According to ML-DFT-r2SCAN, La3Mg2Pd3Y (space group I4mm) has a negative ratio of transverse to axial strain of 0.35. At the ML-DFT-r2SCAN level, B6Cr5GaSc2Yb (space group I-4) shows a negative ratio of transverse to axial strain of 0.18.